# A fitted model's guesses

When Y5RhAu9 [I4mm] is calculated with ML-r²SCAN, the imaginary part of the dielectric constant due to interband transitions at 1.25 eV is 22.5.
When CaAu6Zn [P4/mmm] is calculated with ML-r²SCAN, the imaginary part of the dielectric constant due to interband transitions at 1.25 eV is 25.6.